# Predictions of a model fitted to DFT for possibly hypothetical materials

ML-r2SCAN+rVV10 predicts that C2/m CoGe(001) grown on Fm-3m TiN(100) (remark: this method failed a lab check) has a work of separation W_sep of 2.43 J m⁻².

ML-r2SCAN+rVV10 gives Fm-3m CeO2(110) on F-43m HoAuSn(110), fit 2 (remark: this method failed a lab check) a work of separation W_sep of 2.12 J m⁻².